Machine-learning estimates, not calculations

surrogate HSE06 gives a Cd_Zr-Fe_i pair in monoclinic ZrO2 (remark: shallow levels aren't counted) a transition level above valence band (+1/0) of 2.19 eV.
ML-estimated HSE06 predicts that a V_Sn-Cl_i pair in alpha-SnO (remark: shallow levels aren't counted) has a transition level above valence band (0/-1) of 0.09 eV.
ML-estimated HSE06 gives Al on Si's site next to Ta on Si's site in beta-Si3N4 in P63/m (remark: shallow levels aren't counted) a transition level above valence band (0/-1) of 4.39 eV.
ML-predicted HSE06 gives a Cl_C-O_C pair in 3C-SiC (remark: shallow levels aren't counted) a transition level above valence band (+2/+1) of 1.75 eV.
ML-predicted HSE06 gives a Nb_Ti-Se_O pair in rutile (TiO2) (remark: shallow levels aren't counted) a transition level above valence band (+3/+1) of 1.18 eV.
ML-HSE06 gives Ga on Be's site next to interstitial Li in wurtzite BeO in P63mc (remark: shallow levels aren't counted) a transition level above valence band (-2/-4) of 9.56 eV.
estimated HSE06 predicts that an In_Si-N_i pair in Si (remark: shallow levels aren't counted) has a transition level above valence band (0/-1) of 1.12 eV.
ML-predicted HSE06 gives a N_i-Ni_i pair in monoclinic HfO2 (remark: shallow levels aren't counted) a transition level above valence band (0/-1) of 3.36 eV.
ML-HSE06 gives a Be_Al-N_i pair in sapphire (Al2O3) (remark: shallow levels aren't counted) a transition level above valence band (0/-1) of 3.63 eV.
ML-HSE06 predicts that As on Ga's site next to a vacancy of As in zinc-blende GaAs in F-43m (remark: shallow levels aren't counted) has a transition level above valence band (+1/0) of 0.9 eV.
ML-predicted HSE06 gives a Ca_Zn-S_O pair in ZnO (remark: shallow levels aren't counted) a transition level above valence band (+3/+2) of 0.06 eV.
ML-HSE06 predicts that Ga on O's site next to Si on Y's site in cubic Y2O3 in Ia-3 (remark: shallow levels aren't counted) has a transition level above valence band (+1/0) of 3.25 eV.